Machine-learning estimates, not calculations

Task: estimate the surrogate r²SCAN+rVV10 result for the B3 BeTe(100)/orthorhombic RuP₂(101) interface.
Answer: work of separation 1.72 J/m²